Estimated by a model fitted to DFT

When the I4_1md TaP(001)/P4/mbm RbAlF4(001) interface is calculated with ML-estimated r2SCAN+rVV10 (remark: this method failed a lab check: work of separation), the ideal work of separation is 0.28 J/m2.
We ran ML-estimated r2SCAN+rVV10 on the Pm-3m AuZn(111)/Cc Cu2GeS3(010) interface (remark: this method failed a lab check: work of separation) and found that its ideal work of separation is 1.32 J/m2.
When the P2_12_12 Pd7Se4(110)/P6/mmm LaZn5(10-10) interface is calculated with ML-estimated r2SCAN+rVV10, the ideal work of separation is 3.04 J/m2.
We ran ML-estimated r2SCAN+rVV10 on the P4/nmm HfSiS(001)/I4/mcm Nb5Si3(110) interface and found that its ideal work of separation is 2.19 J/m2.
When the R-3m Al4C3(0001)/P4_2/mnm FeGa3(111) interface is calculated with ML-estimated r2SCAN+rVV10, the ideal work of separation is 1.24 J/m2.
We ran ML-estimated r2SCAN+rVV10 on the Cmcm CaPtO3(110)/P4/nmm ThOSe(001) interface and found that its ideal work of separation is 1.35 J/m2.
We ran ML-estimated r2SCAN+rVV10 on the R-3m Ti5Al2C3(0001)/I4/mmm Mn2Au(110) interface and found that its ideal work of separation is 3.51 J/m2.
When the Pm-3m MgPd(111)/Im-3m K(110) interface is calculated with ML-estimated r2SCAN+rVV10, the ideal work of separation is 1.18 J/m2.